Machine-learning estimates, not calculations

Crystal & Functional & Remark & Work of separation [J/m²] \\
\hline
Fm-3m Al(111) on P-4m2 Ga2AsP(100) [zincblende (110)] & surrogate r2SCAN+rVV10 & this method failed a lab check: work of separation & 1.04 \\
ZrRu(100) [Pm-3m]/W(111) [Im-3m] interface & surrogate r2SCAN+rVV10 & - & 5.5 \\
Pt3Si(10-1) [C2/m]/Zr5Ge3(10-10) [P6_3/mcm] interface & surrogate r2SCAN+rVV10 & - & 4.67 \\
Al(110) [Fm-3m]/ZrSi2(021) [Cmcm] interface & surrogate r2SCAN+rVV10 & - & 1.98 \\
P63/mmc Be(0001) on R-3c Ni3C(01-12) & surrogate r2SCAN+rVV10 & - & 4.16 \\
NiSb(0001) [P6_3/mmc]/ZrTe2(0001) [P-3m1] interface & surrogate r2SCAN+rVV10 & - & 1.97 \\
Pm-3m TmTl(110) on F-43m SiC(110) & surrogate r2SCAN+rVV10 & this method failed a lab check: work of separation & 2.74 \\
RbBr(100) [Fm-3m]/BaS(100) [Fm-3m] interface & surrogate r2SCAN+rVV10 & - & 0.26 \\
Fm-3m Ca(100) on Fddd RuGa2(001) & surrogate r2SCAN+rVV10 & this method failed a lab check: work of separation & 2.12 \\
Zr5Te4(100) [I4/m]/ZnGeAs2(110) [I-42d] interface & surrogate r2SCAN+rVV10 & this method failed a lab check: work of separation & 1.01 \\
Na(110) on ZrSi2(001) (C49 structure) & surrogate r2SCAN+rVV10 & this method has passed no lab check, and failed one on pairs that react & 1.05 \\
V3Sb(111) [Pm-3n]/PtTe2(0001) [P-3m1] interface & surrogate r2SCAN+rVV10 & - & 2.43 \\
HfTe2(0001) [P-3m1]/Lu(10-10) [P6_3/mmc] interface & surrogate r2SCAN+rVV10 & - & 1.71 \\
Fm-3m TbAs(100) on P4mm BaTiO3(110) & surrogate r2SCAN+rVV10 & this method failed a lab check: work of separation & 0.96 \\
P63/mcm Hf5Si3(0001) on I4/mmm WSi2(110) & surrogate r2SCAN+rVV10 & - & 3.84 \\
TaN(10-10) [P-6m2]/CaIn2P2(0001) [P6_3/mmc] interface & surrogate r2SCAN+rVV10 & this method failed a lab check: work of separation & 1.42 \\
LiTl(110) [Pm-3m]/AlAsO4(10-12) [P3_121] interface & surrogate r2SCAN+rVV10 & this method failed a lab check: work of separation & 2.62 \\
Os(0001) [P6_3/mmc]/Ti5Si3(10-10) [P6_3/mcm] interface & surrogate r2SCAN+rVV10 & - & 5.61 \\
Fm-3m Cu(110) on Pbca ZnSb(010) & surrogate r2SCAN+rVV10 & this method failed a lab check: work of separation & 1.94 \\
Ba3MgNb2O9(01-11) [P-3m1]/AlGaAs2(001) [P-4m2] [zincblende (100)] interface & surrogate r2SCAN+rVV10 & - & 1.2 \\
Ag(110) [Fm-3m]/YNiSb(100) [F-43m] interface & surrogate r2SCAN+rVV10 & this method failed a lab check: work of separation & 1.7 \\
P63/m Si3N4(10-10) on F-43m ScAuSn(110) & surrogate r2SCAN+rVV10 & - & 2.16 \\
P4/mmm MnIr(101) on P4/mmm TaRu(110) & surrogate r2SCAN+rVV10 & - & 4.67 \\
Nb5N6(10-12) [P6_3/mcm]/GeO2(101) [P4_2/mnm] interface & surrogate r2SCAN+rVV10 & this method failed a lab check: work of separation & 1.91 \\